Estimates from a network trained on simulations for real and hypothetical materials (not first-principles results)

Fdd2 Y3Ge5(001) on P-3m1 Co2AlSi2(11-20) was studied in ML-r2SCAN+rVV10, where its contact potential equals -0.61 eV.
tetragonal BaSe₃(001) on CdSb-type ZnAs(100) was studied in ML-r2SCAN+rVV10, where its shortest distance across equals 2.45 Å.
NiO₂Sr (Fd3̄m, No. 227) was studied in ML-r2SCAN+U, where its magnetisation equals 0.017 T.
Within ML-r2SCAN+U, B₄Fe₃Li₄O₁₂Pd (P1, No. 1) is found to have a distance to the next valence band of its spin of 0.174 eV.